- Sc2Rh12In7 (P-6): ML-r2SCAN interband imaginary permittivity ε″ at 5 eV 7.40
- Ba3Al2Sn4 (C2/m): ML-r2SCAN interband imaginary permittivity ε″ at 5 eV 5.87